Surrogate-model predictions

tetragonal MnPt(001)/cubic HfRu(111) was studied in surrogate r²SCAN+rVV10, where its work of separation per unit area equals 4.2 J/m^2.

Within surrogate r²SCAN+rVV10, tetragonal V<sub>8</sub>N(100)/cubic Ni(111) is found to have a work of separation per unit area of 5.43 J/m^2.

Within surrogate r²SCAN+rVV10, cubic ErNiSb(110)/cubic CsAu(110) is found to have a work of separation per unit area of 1.16 J/m^2.

cubic Fe<sub>3</sub>O<sub>4</sub>(100)/cubic VN(100) was studied in surrogate r²SCAN+rVV10, where its work of separation per unit area equals 2.88 J/m^2.

Within surrogate r²SCAN+rVV10, tetragonal Ta<sub>2</sub>Ni(211)/cubic Ba<sub>2</sub>MgWO<sub>6</sub>(111) (remark: this method failed a lab check: work of separation) is found to have a work of separation per unit area of 1.99 J/m^2.

Within surrogate r²SCAN+rVV10, Pt<sub>3</sub>Sn(111)/wurtzite-type GaN(11−20) (remark: this method failed its lab check) is found to have an interface separation energy of 2.1 J/m^2.

Within surrogate r²SCAN+rVV10, Pnma Ir2Si(001) on Fm-3m Pt(100) is found to have a work of separation per unit area of 4.11 J/m^2.

Sb(0001)/rutile-type OsO<sub>2</sub>(101) was studied in surrogate r²SCAN+rVV10 (remark: this method has passed no lab check, and failed one on pairs that react), where its interface separation energy equals 0.88 J/m^2.

Zr(0001) on Nb-ended Nb2AlC(0001) (211 MAX structure) was studied in surrogate r²SCAN+rVV10 (remark: this method has passed no lab check, and failed one on pairs that react), where its interface separation energy equals 4.56 J/m^2.

P-3m1 Ta2C(10-10) on I4/mmm In(101) was studied in surrogate r²SCAN+rVV10, where its work of separation per unit area equals 3 J/m^2.

trigonal Er<sub>2</sub>O<sub>2</sub>Se(01-11)/cubic SrO(100) was studied in surrogate r²SCAN+rVV10, where its work of separation per unit area equals 0.78 J/m^2.

tetragonal BiOI(001)/hexagonal MoSe<sub>2</sub>(0001) was studied in surrogate r²SCAN+rVV10, where its work of separation per unit area equals 0.27 J/m^2.